Estimated by a model fitted to DFT

estimated r2SCAN+rVV10 gives niobium gallium carbide (0001) (P6_3/mmc) deposited on magnesium antimonate (101) (P4_2/mnm) (remark: this method failed a lab check: work of separation) a work of separation of 4.2 J/m². estimated r2SCAN+rVV10 predicts that lanthanum tristannide (110) (Pm-3m) deposited on CuAu3(110) (Pm-3m) has a work of separation of 2.5 J/m². estimated r2SCAN+rVV10 predicts that cadmium sulfide (100) (F-43m) deposited on Sr3As4(110) (Fdd2) has a work of separation of 0.9 J/m². estimated r2SCAN+rVV10 gives TiRu(110) (Pm-3m) deposited on CaCd2As2(0001) (P-3m1) (remark: this method failed a lab check: work of separation) a work of separation of 1.9 J/m². estimated r2SCAN+rVV10 gives P4/nmm InBi(001) on Fm-3m MgO(100) (remark: this method failed a lab check: work of separation) a work of separation of 0.3 J/m². estimated r2SCAN+rVV10 gives molybdenum disilicide (001) (I4/mmm) deposited on silver(100) (Fm-3m) a work of separation of 2.2 J/m². estimated r2SCAN+rVV10 gives La10Si8O3(10-10) (P6/mmm) deposited on strontium dialuminate (100) (C2/c) (remark: this method failed a lab check: work of separation) a work of separation of 1.1 J/m². estimated r2SCAN+rVV10 gives silver chloride (100) (Fm-3m) deposited on bismuth oxychloride (001) (P4/nmm) a work of separation of 0.5 J/m². estimated r2SCAN+rVV10 predicts that C2/m As2Te3(001) on P-3m1 Sm2O2Se(01-11) has a work of separation of 0.4 J/m². estimated r2SCAN+rVV10 gives ruthenium dioxide (100) (P4_2/mnm) deposited on tantalum nitride (10-11) (P-62m) a work of separation of 3.8 J/m². estimated r2SCAN+rVV10 predicts that zinc selenide (110) (F-43m) deposited on argon(100) (Fm-3m) has a work of separation of 0.1 J/m². estimated r2SCAN+rVV10 predicts that Ima2 Ca2Al2O5(010) on Pnma YAlO3(001) has a work of separation of 3 J/m². estimated r2SCAN+rVV10 gives LaRu2(110) (Fd-3m) deposited on PdHg(110) (P4/mmm) a work of separation of 2.6 J/m². estimated r2SCAN+rVV10 predicts that boron arsenide (110) (F-43m) deposited on barium metaplumbate (121) (Imma) has a work of separation of 3 J/m². estimated r2SCAN+rVV10 predicts that divanadium carbide (110) (Pbcn) deposited on silver(110) (Fm-3m) has a work of separation of 3.5 J/m². estimated r2SCAN+rVV10 gives P-3m1 HfTe2(0001) on P-62m SrAs(10-10) (remark: this method failed a lab check: work of separation) a work of separation of 0.6 J/m².